formula & symmetry & case & method & remark & result \\
\hline
Tl₂SnGeS₄ & P2₁ & - & ML-r2SCAN+rVV10 shifted to the HSE06 gap & - & predicted absorption onset relative to the band gap 0.24 eV \\
BaZn(SeO4)2 & R-3 & - & ML-r2SCAN & - & density of states effective mass of holes 9 m_0 \\
Tl₆Ti₂O₆S & Pmc2₁ & - & ML-r2SCAN+rVV10 & - & C13 16 GPa \\
CuAgSb2Se4 & C2221 & - & ML-r2SCAN+rVV10 and r2SCAN & - & electron polaron binding energy 8 meV \\
PrOI(001) (P4/nmm) on AlInAs₂(100) (P4̄m2) [zincblende (110)] & - & - & ML-r2SCAN+rVV10 & - & interfacial dipole -0.2 eV \\
CaTm2S4 & Pnma & - & ML-r2SCAN & - & lattice vibrational free energy at 298 K -13 meV per atom \\
La₂Ru₃AuSn₄ & P1 & - & ML-r2SCAN & - & ħω_p (intraband, unscreened) 2.7 eV \\
MgZnSn₂As₄ & I4̄ & substitutional Al on the Mg site, in the growth that favours it most & ML-r2SCAN with HSE06 band edges & further charges may be stable & energy of formation for net charge +1 with the electron chemical potential at the VBM -0.6 eV \\
Si₀.₉₆₈₇₅Ge₀.₀₃₁₂₅/Si₀.₄₆₈₇₅Ge₀.₅₃₁₂₅ heterojunction, pseudomorphic on Ge(001) & - & - & ML-HSE06 + spin-orbit coupling & - & predicted bandgap of the first layer 0.46 eV \\
AgSbSeO₆ & P3̄1c & at 300 K & ML-r2SCAN & - & lattice thermal conductivity along [001] 1.1 W m⁻¹ K⁻¹ \\
Cs₂CdF₄ & R3m & - & ML-r2SCAN+rVV10 & - & mean vibrational frequency 157 cm⁻¹ \\
Zr₃Ta₂N₅ & R3̄m & - & ML-r2SCAN & - & C12 175 GPa \\
potassium tetrafluoroaurate (KAuF₄) & I4/mcm & - & ML-r2SCAN & - & optical refractive index 1.51 \\
ZnFeSe₂ & P4̄m2 & - & ML-r2SCAN & - & largest site-resolved magnetic moment 3.4 μB \\
Au₆SnFe & P4/mmm & - & ML-r2SCAN & - & quasi-static Q_LSPR (−ε_1/ε_2) at 633 nm 0.8 \\
Ti5Sn6GeO & P3m1 & - & ML-r2SCAN & - & crystal binding energy relative to isolated atoms 4.4 eV atom⁻¹ \\